Machine-learning estimates, not calculations

Task: estimate the ML-estimated r2SCAN+rVV10 result for a Ta₂Se₃(10-1)/Ca₂SiO₄(100) junction (remark: this method failed a lab check: work of separation).
Answer: work of separation 0.46 J/m²

Task: estimate the ML-estimated r2SCAN+rVV10 result for a hexagonal Co(0001)/Nb₂B₃(111) junction.
Answer: work of separation 3.88 J/m²

Task: estimate the ML-estimated r2SCAN+rVV10 result for an Al(110)/MgB₉N(0001) junction (remark: this method failed a lab check: work of separation).
Answer: work of separation 1.97 J/m²

Task: estimate the ML-estimated r2SCAN+rVV10 result for R3m NiS(11-20) on I4/mmm Sr2ZnN2(001) (remark: this method failed a lab check: work of separation).
Answer: work of separation 1.12 J/m²

Task: estimate the ML-estimated r2SCAN+rVV10 result for an YMg(100)/ZrN(100) junction.
Answer: work of separation 2.1 J/m²

Task: estimate the ML-estimated r2SCAN+rVV10 result for a Mo₃B₂(201)/LaPd₃(100) junction.
Answer: work of separation 3.76 J/m²

Task: estimate the ML-estimated r2SCAN+rVV10 result for an YPd₃(100)/LaRh(010) junction.
Answer: work of separation 3.09 J/m²

Task: estimate the ML-estimated r2SCAN+rVV10 result for P213 PtAl(100) on P4132 Mo3Al2C(100).
Answer: work of separation 3.33 J/m²

Task: estimate the ML-estimated r2SCAN+rVV10 result for a ScSe(100)/TaC(100) junction.
Answer: work of separation 1.37 J/m²

Task: estimate the ML-estimated r2SCAN+rVV10 result for Pm-3m Cu3Au(111) on P6/mmm SrPd5(10-10).
Answer: work of separation 3.21 J/m²

Task: estimate the ML-estimated r2SCAN+rVV10 result for a PdAs₂(110)/Mo₃B₂(201) junction.
Answer: work of separation 2.97 J/m²

Task: estimate the ML-estimated r2SCAN+rVV10 result for a Hf₂S(0001)/RuP₂(001) junction (remark: this method failed a lab check: work of separation).
Answer: work of separation 4.4 J/m²

Task: estimate the ML-estimated r2SCAN+rVV10 result for Pm-3m TbMg(110) on I4/mmm Ba4Sb2O(101) (remark: this method failed a lab check: work of separation).
Answer: work of separation 0.87 J/m²

Q: What does ML-estimated r2SCAN+rVV10 give for a RuO₂(100)/Ni₂In₃(10-10) junction?
A: The work of separation is 1.85 J/m².

Task: estimate the ML-estimated r2SCAN+rVV10 result for an AgLaOS(001)/Ga₂AsP(100) [zincblende (110)] junction.
Answer: work of separation 1.03 J/m²

Task: estimate the ML-estimated r2SCAN+rVV10 result for a cubic ZnS(110)/RbCaF₃(110) junction.
Answer: work of separation 0.72 J/m²

Task: estimate the ML-estimated r2SCAN+rVV10 result for I41/amd Sn(110) on I4/mmm TiAl3(112).
Answer: work of separation 1.74 J/m²

Q: What does ML-estimated r2SCAN+rVV10 give for a Hf₃Ge(110)/HfSi₂(010) junction?
A: The work of separation is 4.85 J/m².

Q: What does ML-estimated r2SCAN+rVV10 give for a SrTl(100)/Pd(100) junction?
A: The work of separation is 3.28 J/m².

Q: What does ML-estimated r2SCAN+rVV10 give for a Pd₃S(111)/MgI₂(0001) junction (remark: this method failed a lab check: work of separation)?
A: The work of separation is 0.49 J/m².

Task: estimate the ML-estimated r2SCAN+rVV10 result for a PrCd(110)/MgSe₂(110) junction (remark: this method failed a lab check: work of separation).
Answer: work of separation 2.26 J/m²

Task: estimate the ML-estimated r2SCAN+rVV10 result for a Co₂Si(101)/Nb₂Se(001) junction.
Answer: work of separation 2.53 J/m²

Task: estimate the ML-estimated r2SCAN+rVV10 result for a ZrSi₂(001)/BaMg₂P₂(0001) junction (remark: this method failed a lab check: work of separation).
Answer: work of separation 1.02 J/m²

Task: estimate the ML-estimated r2SCAN+rVV10 result for R-3 SbI3(0001) on P63/mmc LaSeF(0001).
Answer: work of separation 0.27 J/m²